Machine-learning estimates, not calculations

surrogate r2SCAN+rVV10 run on film of Sr2PdO3(001) (Immm) on Li3Sb(111) (Fm-3m) finished: W_sep = 1.34 J/m2
surrogate r2SCAN+rVV10 run on film of RuAl(111) (Pm-3m) on Hf(10-11) (P63/mmc) finished: W_sep = 5.42 J/m2
surrogate r2SCAN+rVV10 run on Pnma NiGe(001) on P42/mnm MoO2(001) finished: W_sep = 1.45 J/m2
surrogate r2SCAN+rVV10 run on film of Ti3AlN(100) (Pm-3m) on YSe(100) (Fm-3m) finished: W_sep = 1.87 J/m2
surrogate r2SCAN+rVV10 run on P63/mmc Re(0001) on P3121 GeO2(10-10) (remark: this method failed a lab check: work of separation) finished: W_sep = 3.23 J/m2
surrogate r2SCAN+rVV10 run on film of SnF4(001) (I4/mmm) on SrO(100) (Fm-3m) finished: W_sep = 0.43 J/m2
surrogate r2SCAN+rVV10 run on film of In(110) (I4/mmm) on InP(110) (F-43m) (remark: this method failed a lab check: work of separation) finished: W_sep = 0.9 J/m2
surrogate r2SCAN+rVV10 run on film of Ti3AlC(111) (Pm-3m) on Ni3S2(01-12) (R32) finished: W_sep = 3.59 J/m2